Estimated by a model fitted to DFT

[estimated HSE06] m-hafnium oxide, (Al(Hf)–Cu(i)) defect complex: association energy (positive = bound) for Al(Hf)′ + Cu(i)′ -> (Al(Hf)-Cu(i))′′ = 0.47 eV
[estimated HSE06] GaN (gallium nitride), (Mg(Ga)–V(N)) defect complex: association energy (positive = bound) for Mg(Ga)′ + V(N)^{•••} -> (Mg(Ga)-V(N))^{••} = 1.63 eV
[surrogate HSE06] monoclinic ZrO2 (P21/c), N on O's site next to Re on Zr's site: association energy (positive = bound) for N(O)′ + Re(Zr)^{×} -> (N(O)-Re(Zr))′ = 0.24 eV
[ML-predicted HSE06] zinc-blende Si0.5Ge0.5, (Sb(Si)–Mn(i)) defect complex, ordered alloy: association energy (positive = bound) for Fermi energy at the valence band edge = -0.46 eV
[ML-HSE06] 2H-MoS2 (P63/mmc), O on S's site next to interstitial Cu: association energy (positive = bound) for Fermi energy at mid-gap = 0.2 eV
[surrogate HSE06] InP (indium phosphide), (S(P)–Sc(In)) defect complex: association energy (positive = bound) for S(P)^{•} + Sc(In)^{×} -> (S(P)-Sc(In))^{•} = 0.1 eV
[ML-HSE06] α-quartz SiO2 (P3221), Ca on Si's site next to Zr on Si's site: association energy (positive = bound) for neutral defects = 1.27 eV
[ML-HSE06] GaAs (gallium arsenide), (Be(Ga)–Cu(i)) defect complex: association energy (positive = bound) for Be(Ga)′ + Cu(i)^{•} -> (Be(Ga)-Cu(i))^{×} = 0.53 eV
[ML-predicted HSE06] BN (boron nitride) (F-43m), (La(B)–S(N)) defect complex: association energy (positive = bound) for La(B)^{×} + S(N)^{•} -> (La(B)-S(N))^{•} = -0.16 eV
[surrogate HSE06] wurtzite AlN (P63mc), O on N's site next to O on N's site: association energy (positive = bound) for neutral defects = 1.51 eV
[ML-HSE06] 3C-silicon carbide, (B(Si)–F(C)) defect complex: association energy (positive = bound) for B(Si)′ + F(C)^{•} -> (B(Si)-F(C))^{×} = 1.74 eV
[ML-estimated HSE06] rutile tin dioxide, (Si(Sn)–Ni(i)) defect complex: association energy (positive = bound) for Si(Sn)^{×} + Ni(i)^{×} -> (Si(Sn)-Ni(i))^{×} = 0.7 eV
[ML-predicted HSE06] β-Ga2O3 (C2/m), N on O's site next to interstitial F: association energy (positive = bound) for N(O)^{•} + F(i)^{×} -> (N(O)-F(i))^{•} = 1.33 eV
[ML-HSE06] bixbyite indium oxide (Ia-3), (Fe(i)–Na(i)) defect complex: association energy (positive = bound) for Fermi energy at the conduction band edge = 0.11 eV
[ML-predicted HSE06] ordered Hf0.5Zr0.5O2 (Pc), (P(Hf)–Si(Hf)) defect complex, ordered alloy: association energy (positive = bound) for P(Hf)^{•} + Si(Hf)^{×} -> (P(Hf)-Si(Hf))^{•} = 0.94 eV
[ML-estimated HSE06] InGaZnO4 (P2/m), Na on Ga's site next to Si on Ga's site, an ordered alloy: association energy (positive = bound) for neutral defects = 3.04 eV
[estimated HSE06] rhombohedral perovskite lanthanum aluminate, (Ni(Al)–Li(i)) defect complex: association energy (positive = bound) for Ni(Al)^{•} + Li(i)^{•} -> (Ni(Al)-Li(i))^{••} = 0.08 eV
[estimated HSE06] sapphire (alumina), (K(Al)–Co(i)) defect complex: association energy (positive = bound) for K(Al)′′ + Co(i)^{•} -> (K(Al)-Co(i))′ = 1.29 eV
[ML-HSE06] ZnO (zinc oxide), (Al(Zn)–As(O)) defect complex: association energy (positive = bound) for Fermi energy at mid-gap = 0.42 eV
[surrogate HSE06] antiferrodistortive strontium titanate, (C(O)–N(i)) defect complex: association energy (positive = bound) for C(O)′′ + N(i)′ -> (C(O)-N(i))′′′ = 0.2 eV
[surrogate HSE06] sinoite (disilicon dinitride oxide), (As(N)–Sc(Si)) defect complex: association energy (positive = bound) for Fermi energy at the valence band edge = 3.09 eV
[estimated HSE06] zinc-blende GaP (F-43m), N on P's site next to interstitial Co: association energy (positive = bound) for neutral defects = 0.31 eV
[surrogate HSE06] rutile (titanium dioxide), (Al(Ti)–Cr(i)) defect complex: association energy (positive = bound) for neutral defects = 3.1 eV
[ML-predicted HSE06] β-silicon nitride (P6_3/m), oxygen interstitial defect adjacent to a vanadium interstitial defect: association energy (positive = bound) for O(i)^{×} + vanadium(i)^{•} -> (O(i)-vanadium(i))^{•} = 2.08 eV
[ML-HSE06] hexagonal La2O3 (P-3m1), Be on La's site next to Si on La's site: association energy (positive = bound) for neutral defects = 4.17 eV
[ML-predicted HSE06] cubic scandium oxide, (Al(Sc)–Sr(Sc)) defect complex: association energy (positive = bound) for Al(Sc)^{×} + Sr(Sc)^{×} -> (Al(Sc)-Sr(Sc))^{×} = 0.77 eV
[estimated HSE06] cubic Y2O3 (Ia-3), Hf on Y's site next to Ti on Y's site: association energy (positive = bound) for Hf(Y)^{•} + Ti(Y)^{•} -> (Hf(Y)-Ti(Y))^{••} = -0.04 eV
[estimated HSE06] MgO (magnesium oxide), (B(Mg)–Se(O)) defect complex: association energy (positive = bound) for neutral defects = 1.51 eV
[ML-estimated HSE06] diamond cubic Si (Fd-3m), interstitial C next to interstitial Ni: association energy (positive = bound) for neutral defects = 0.88 eV
[ML-estimated HSE06] alpha-quartz germanium dioxide, (Mg(Ge)–F(i)) defect complex: association energy (positive = bound) for Mg(Ge)^{×} + F(i)^{×} -> (Mg(Ge)-F(i))^{×} = 1.45 eV